Surrogate-model predictions

ML-predicted r2SCAN+rVV10 gives Y(0001) on a TaN(110) (rock salt structure) substrate (remark: this method has passed no lab check, and failed one on pairs that react) a work of separation of 3.9 J/m².
ML-predicted r2SCAN+rVV10 predicts that HoHg(100) [Pm$\bar{3}$m] on top of Ta$_2$N(10$\bar{1}$0) [P$\bar{3}$1m] has a work of separation of 3.9 J/m².
ML-predicted r2SCAN+rVV10 gives Cu(100) [Fm$\bar{3}$m] on top of IrGe(011) [Pnma] a work of separation of 2.7 J/m².
ML-predicted r2SCAN+rVV10 predicts that Pm-3m SrTl(111) on Fm-3m TbAs(100) has a work of separation of 1.1 J/m².